Surrogate-model predictions

Crystal; Space group; System; Method; Remark; Result
zinc-blende Si0.5Ge0.5; -; complex of platinum on the silicon site and a germanium monovacancy, ordered arrangement of the alloy atoms; ML-predicted DFT-HSE06; shallow levels aren't counted; charge-state transition level (−/2−) referenced to the VBM 0.74 eV
beta-Si3N4; P63/m; B on Si's site next to Br on N's site; surrogate DFT-HSE06; -; pairing energy for Fermi level at the valence band maximum (positive = bound) 1.86 eV
GaN; -; complex of hafnium on the gallium site and indium on the gallium site; ML-DFT-HSE06; -; pairing energy for Fermi level at the valence band maximum (positive = bound) 0.02 eV
h-BN; P6_3/mmc; complex of silicon on the boron site and the copper interstitial; estimated DFT-HSE06; -; pairing energy for Fermi level at the valence band maximum (positive = bound) -1.38 eV
InGaZnO4; P2/m; Fe on In's site next to In on Zn's site, an ordered alloy; ML-predicted DFT-HSE06; shallow levels aren't counted; charge-state transition level (+/0) referenced to the VBM 2.2 eV
GaAs; -; complex of carbon on the arsenic site and a gallium antisite on the arsenic site; surrogate DFT-HSE06; shallow levels aren't counted; charge-state transition level (0/−) referenced to the VBM 0.44 eV
θ-Al2O3; -; complex of chlorine on the oxygen site and magnesium on the aluminum site; ML-DFT-HSE06; -; pairing energy for Fermi level in the middle of the gap (positive = bound) 0.95 eV
cubic In2O3; -; complex of barium on the indium site and hafnium on the indium site; ML-DFT-HSE06; -; pairing energy for (Ba_In-Hf_In)^0 from Ba_In^- + Hf_In^+ (positive = bound) 0.54 eV
GaP; -; complex of cadmium on the gallium site and the vanadium interstitial; surrogate DFT-HSE06; -; pairing energy for Fermi level at the conduction band minimum (positive = bound) 0.23 eV
HfO2; Pca2_1; complex of boron on the hafnium site and magnesium on the hafnium site; ML-DFT-HSE06; -; pairing energy for Fermi level in the middle of the gap (positive = bound) 0.05 eV
rutile TiO2; -; complex of lithium on the titanium site and zinc on the titanium site; ML-DFT-HSE06; -; pairing energy for Fermi level at the host's own trapped hole's level (positive = bound) 0.66 eV
CaF2; Fm-3m; N on F's site next to Re on Ca's site; ML-estimated DFT-HSE06; -; pairing energy for (N_F-Re_Ca)^- from N_F^2- + Re_Ca^+ (positive = bound) 2.71 eV
BAs; F-43m; migration of the silicon interstitial, zinc-blende, q=0; ML-estimated DFT-r2SCAN; -; migration barrier 1.08 eV
SiC; F-43m; migration of the ruthenium interstitial, 3C, q=0; ML-predicted DFT-r2SCAN; -; migration barrier 2.18 eV
C; Fd-3m; complex of a substitutional phosphorus dopant and the oxygen interstitial; estimated DFT-HSE06; -; pairing energy for (P_C-O_i)^- from P_C^+ + O_i^2- (positive = bound) 3.23 eV
Y2O3; Ia-3; migration of the argon interstitial, bixbyite, q=0; ML-DFT-r2SCAN; -; migration barrier 1.43 eV